Estimates, from a fitted model

The reference value for the ML-estimated C44 of Hf$_{0.77}$Al$_{0.23}$N$_{1.15}$ is 125 GPa.